Surrogate-model predictions

C on Ga's site next to interstitial vanadium (V, which isn't a vacancy) in wurtzite GaN (P63mc) was studied in ML-HSE06 (remark: shallow levels aren't counted), where its transition level ε(3+/2+) measured from the VBM equals 1.25 eV. Cadmium migration by the vacancy mechanism in Al2O3 (C2/m) (θ-phase, on Al's site, paired with a vacancy of Al, charge -4) was studied in surrogate r2SCAN, where its energy barrier for diffusion (excluding formation) equals 2.39 eV. C on N's site next to Cd on Si's site in β-Si3N4 was studied in ML-HSE06 (remark: shallow levels aren't counted), where its ε(+1/0) above the valence band maximum equals 1.05 eV. The nearest-neighbour pair of Na occupying one Sn site and the Li_Sn substitutional defect in rutile SnO2 was studied in estimated HSE06 (remark: shallow levels aren't counted), where its E(-3/-4) − E_VBM equals 2.41 eV. Within surrogate r2SCAN, vacancy-assisted Hf on Ti sites (with V_Ti) in rock-salt TiN is found to have a long-range migration barrier of 4.52 eV. Within ML-predicted HSE06, a complex of the Ga_B substitutional defect and the Sr-on-B substitution at nearest-neighbour separation in BN (F-43m) is found to have a complex binding energy, Ga_B(0) + Sr_B(-1) → Ga_B–Sr_B(-1) of -0.19 eV. Within ML-predicted r2SCAN, Nb on the Y site paired with a Y vacancy in the -1 charge state in Y2O3 (bixbyite) is found to have a long-range migration barrier of 3.34 eV. The Be_Hf-Sr_Hf complex in polar orthorhombic HfO2 was studied in ML-estimated HSE06 (remark: shallow levels aren't counted), where its transition level above valence band (0/-2) equals 1.4 eV. Within ML-HSE06, an O interstitial beside Na in place of one In atom in bixbyite In2O3 (Ia-3) (remark: shallow levels aren't counted) is found to have a transition level above valence band (-1/-2) of 2.21 eV. A vacancy of C next to interstitial Fe in 4H-SiC was studied in estimated HSE06 (remark: shallow levels aren't counted), where its energy of the +1/0 transition above the valence band top equals 1.73 eV. Within surrogate DFT-r2SCAN, vanadium hopping between interstitial positions in ordered crystalline InGaZnO₄ (q=+3) is found to have a migration barrier of 1.14 eV. Within ML-HSE06, a complex of Cd at a site normally held by Al and substitutional Hf on the Al site at nearest-neighbour separation in wurtzite AlN (remark: shallow levels aren't counted) is found to have a 0/-1 level, VBM-referenced of 5.34 eV.